Q: What does ML-PBEsol+U give for Cs2Mg2W3O12 in No. 198?
A: The static dielectric constant is 7.1.

Task: estimate the ML-r2SCAN result for MnPt12Al3 in No. 123.
Answer: mean linear thermal expansion at 300 K 9.4 ppm/K

Q: What does ML-r2SCAN give for cubic Cu3B7O13Br?
A: The hole mass is 4.6 m_e.

Q: What does ML-r2SCAN+rVV10 with HSE06 band edges give for As2Se3(010) [P21/c]/Pb3O4(100) [Pbam]?
A: The valence offset (film less substrate) is 0.92 eV.